Estimates, from a fitted model

For each compound: ML-estimated Debye temperature [K]; ML-estimated volume per atom [Å³]
Sr3Ni4Ge4 is 276 21
Pr0.98Sb0.81Ir0.91Ni0.3 is 220 22
Mg3Ni is 380 18.4
KSrAs is 220 34
CeOs₂ is 192 18.6
I4/mmm LaSr0.3Ca0.7NiO4 is 424 12.6
FeVP is 601 11.7
Eu2Sb2S7 is 221 24
Ba3Lu1.97Fe0.03O5H2 is 298 16.4
Cr₃Bi₃F₂ is 170 20
Zr6AgAsO5 is 402 14.5
Zr3AlCN is 537 15.2
SnBiO is 172 23
Nb₀.₉Hf₀.₁ is 243 18.5
DyCu₄Sn is 305 15.8
EuRhIn₅ is 212 23
BaIrSi3 is 340 19.2
Cmcm NdRhSi2 is 345 18.2
Rb(CoTe)2 is 172 25
CaPt is 230 21
Mo4.77Re0.23Si3 is 544 14.2
KLuZrSiGe is 268 24
Cr₁.₁₁In₀.₁Te₂ is 192 25
BiTe₁₃ (No. 226) is 147 34
Ir₂Ni is 401 13.2
ZrInRh₂ is 320 16.6
LuV₆O₆ is 517 10.5
SrPd₂O₂ is 303 14.5
SrMgGe₂O₆ is 467 12.5
Ir₀.₈Pt₀.₂Al₂ is 391 15.1
SrCu₂As₁.₇Sb₀.₃ is 229 19.5
Ge12LaRu4 is 362 17.3